Properties predicted by machine learning for real and hypothetical materials:

| Compound | Method | Remark | Valence band offset ΔEv (positive if lower in the second layer) [eV] |
|---|---|---|---|
| β-(Al0.375Ga0.625)2O3/β-Al1.25In0.25Ga0.5O3, pseudomorphic on β-Al1.5In0.25Ga0.25O3(−201) | an ML model of a dielectric-dependent hybrid + SOC | this method failed a lab check | -0.1 |
| LaGa0.25Y0.75O3/BaZr0.25Ti0.75O3, pseudomorphic on PbSnO3(001) | an ML model of a dielectric-dependent hybrid + SOC | this method failed a lab check | -0.2 |
| CaZr0.25Hf0.75O3/CaSnO3 on SrTiO3(001) | an ML model of a dielectric-dependent hybrid + SOC | this method failed a lab check | 0.4 |
| SrSn0.5Ti0.5O3/KTaO3 on K0.5Na0.5NbO3(001) | an ML model of a dielectric-dependent hybrid + SOC | this method failed a lab check | -0.1 |
| β-(Al0.75In0.25)2O3/β-(Al0.375Ga0.625)2O3, pseudomorphic on β-Al1.5In0.25Ga0.25O3(001) | an ML model of a dielectric-dependent hybrid + SOC | this method failed a lab check | -0.1 |
| β-(In0.25Ga0.75)2O3/β-AlGaO3, pseudomorphic on β-Al0.25Ga1.75O3(010) | an ML model of a dielectric-dependent hybrid + SOC | this method failed a lab check | 0.1 |
| β-Al1.25In0.25Ga0.5O3/β-(Al0.75Ga0.25)2O3, pseudomorphic on β-Ga2O3(−201) | an ML model of a dielectric-dependent hybrid + SOC | this method failed a lab check | 0.3 |
| Ba0.5Pb0.5SnO3/BaSnO3, pseudomorphic on YScO3(001) | an ML model of a dielectric-dependent hybrid + SOC | this method failed a lab check | 0.7 |